Calculated results with some random noise added

[approximate HSE06] β-Ga2O3 in C2/m, S at an O site next to a Ga interstitial (remark: S_O–Ga_i(+5) may not be converged): binding energy (positive if they attract) (S_O(+2) + Ga_i(+3) → S_O–Ga_i(+5)) = -0.78 eV
[approximate HSE06] 4H-SiC, O_i defect as a nearest neighbour of Sc on the Si sublattice: pair binding energy (Sc_Si(0) + O_i(0) → Sc_Si–O_i(0)) = 1.31 eV
[approximate HSE06] monoclinic HfO2, N_O-Y_Hf complex: energy released by the reaction N_O(+4) + Y_Hf(-1) → N_O–Y_Hf(+3) = 1.43 eV
[approximate HSE06] wurtzite GaN in P63mc, one F atom in an interstitial position in the first coordination shell of one In atom in place of a host Ga atom (remark: In_Ga–F_i can rearrange into a lower defect; F_i can rearrange into a lower defect): charge-neutral pair binding energy = 0.37 eV